These calculated values have been blurred a little, so none is exact.

The predicted ΔE_m for 3D migration for interstitial oxygen (O_i) diffusion in zinc-blende ZnS (neutral), using approximate HSE, is 1.1 eV.
For Cl migration by the interstitial mechanism in BN (F-43m, zinc-blende, charge -1) (remark: The final single points moved r2SCAN's barrier by +0.13 eV, so it depends on the k-points, or on which electronic state a run finds; At the highest saddle the closed shell isn't the lowest electronic state; If the spin changes on the way, to 2 unpaired electrons, the barrier in r2SCAN in the smaller cell could be as low as 2.69 eV), the approximate HSE ΔE_m for 3D migration is 3.2 eV.
The approximate HSE ΔE_m for migration in the (0 0 1) plane for oxygen-vacancy-assisted migration of oxygen-site chlorine in tetragonal SnO (+1 charge state) is 1.37 eV.
For zinc-vacancy-assisted migration of zinc-site beryllium in wurtzite ZnO (-2 charge state), we find the approximate HSE ΔE_m for 3D migration to be about 1.68 eV.
For Pd migration by the interstitial mechanism in BeO (P63mc, wurtzite, charge +2), we find the approximate HSE ΔE_m for 3D migration to be 0.9 eV.
The predicted ΔE_m for migration in the (0 0 1) plane for interstitial zinc (Zn_i) diffusion in bulk 2H-WSe2 (neutral), using approximate r²SCAN, is 1.6 eV.
The entry for As migration by the interstitial mechanism in Si2N2O (Cmc21, orthorhombic, charge -1) records the approximate r²SCAN [0 0 1] migration barrier as 0.71 eV.
